Approximate values from a learned model for known or invented materials (not first-principles results).

Q: What does ML-r2SCAN+rVV10 give for glassy Si-B-P-O (cation ratio Si:B:P = 55:26:19) (remark: a learned potential made the glass)?
A: The formation energy is -2.71 eV/atom.

Q: What does ML-r2SCAN+rVV10 give for glassy B25.8Ti13.9O48.3N12.1 (remark: a learned potential made the glass)?
A: The formation energy is -2.39 eV/atom.

Task: estimate the ML-r2SCAN+rVV10 result for glassy Al-doped WO3 (16 cation % Al) (remark: a learned potential made the glass).
Answer: formation energy -2.33 eV/atom

Q: What does ML-r2SCAN+rVV10 give for glassy Si0.367B0.329N0.304:H (21 at.% H, 2.285 g/cc) (remark: a learned potential made the glass)?
A: The formation energy is -0.35 eV/atom.

Q: What does ML-r2SCAN+rVV10 give for glassy antimony-tellurium-sulfur (2 at.% Sb, 11 at.% Te and 87 at.% S) (remark: a learned potential made the glass)?
A: The formation energy is 0.10 eV/atom.

Task: estimate the ML-r2SCAN+rVV10 result for amorphous Si53B35Nb12 at 3.289 g/cm³ (remark: a learned potential made the glass).
Answer: formation energy 0.27 eV/atom

Q: What does ML-r2SCAN+rVV10 give for glassy gallium-tellurium-selenium (6 at.% Ga, 8 at.% Te and 86 at.% Se) (remark: a learned potential made the glass)?
A: The formation energy is 0.01 eV/atom.

Task: estimate the ML-r2SCAN+rVV10 result for amorphous Al64Te28Ti8 oxide (remark: a learned potential made the glass).
Answer: formation energy -2.56 eV/atom

Task: estimate the ML-r2SCAN+rVV10 result for glassy P/Li-doped SiO2 (11 cation % P and 11 cation % Li) (remark: a learned potential made the glass).
Answer: formation energy -2.85 eV/atom

Task: estimate the ML-r2SCAN+rVV10 result for glassy antimony-tellurium-selenium (36 at.% Sb, 11 at.% Te and 53 at.% Se) (remark: a learned potential made the glass).
Answer: formation energy -0.14 eV/atom

Task: estimate the ML-r2SCAN+rVV10 result for glassy (B0.51Y0.49)2O3 (remark: a learned potential made the glass).
Answer: formation energy -3.28 eV/atom

Task: estimate the ML-r2SCAN+rVV10 result for amorphous Hf44Al42Mo14 oxide (remark: a learned potential made the glass).
Answer: formation energy -3.30 eV/atom